Estimates for ideal, clean interfaces

| Compound | Theory | Remark | Ideal work of separation [J m⁻²] |
|---|---|---|---|
| Pm-3n Mo3Si(111) on P42/nmc HfO2(101) | estimated r2SCAN+rVV10 | this method failed a lab check: work of separation | 2.03 |
| PbBr2(001) deposited on BaS3(101) | estimated r2SCAN+rVV10 | - | 0.5 |
| Fe4N(100) deposited on LuMg(110) | estimated r2SCAN+rVV10 | - | 2.76 |
| ScPt3(111) deposited on cubic PbTiO3(110) | estimated r2SCAN+rVV10 | this method failed a lab check: work of separation | 1.94 |
| TmAu(110) deposited on Ta2Ni(110) | estimated r2SCAN+rVV10 | - | 3.49 |
| WSi2(110) deposited on Pd7Se2(001) | estimated r2SCAN+rVV10 | - | 3.09 |
| P63/mmc Zr2InN(0001) on Pm-3m YPd3(111) | estimated r2SCAN+rVV10 | - | 3.72 |
| Cr3C2(001) deposited on BaAl2Te4(100) | estimated r2SCAN+rVV10 | this method failed a lab check: work of separation | 1.39 |
| Bi(0001)/Nb2O5(110) | estimated r2SCAN+rVV10 | this method failed a lab check: a work of adhesion's change between two substrates | 0.4 |
| CuAu(110) deposited on Ag(100) | estimated r2SCAN+rVV10 | - | 2.45 |
| Nb2GaC(0001) deposited on SrPd5(10-10) | estimated r2SCAN+rVV10 | - | 4.83 |
| RhTe(10-10) deposited on YSe(100) | estimated r2SCAN+rVV10 | - | 1.28 |